Within ML-r2SCAN+rVV10, La4N2TeS2 (space group C2/m) is found to have an effective mass of electrons of 0.97 mₑ. DyGa3RuO8 (space group I4/mcm) was studied in ML-DFT (r2SCAN), where its shear modulus of elasticity equals 76 GPa. Within ML-r2SCAN+rVV10, Tl2In3 (space group Immm) is found to have a formation energy of 0.03 eV atom⁻¹. TaGe2 on β-Ga2O3(-201) was studied in ML-DFT (r2SCAN), where its areal energy density of the interface equals 1.09 J/m². Within ML-DFT (r2SCAN), the AuSb2–O-terminated diamond (111) interface is found to have an areal energy density of the interface of -1.63 J/m². Ge4Bi2O11 (space group Cmc2_1) was studied in ML-r2SCANh, where its high-frequency dielectric constant equals 3.51. Within ML-r2SCAN+U and HSE06, MnV(SO4)3 (space group R3c) is found to have a static relative permittivity of 11.2. Within ML-r2SCAN+rVV10, amorphous Si0.88Bi0.12OxNy (N/(N+O) = 0.8) (remark: a learned potential made the glass) is found to have a modulus of elasticity of 188 GPa.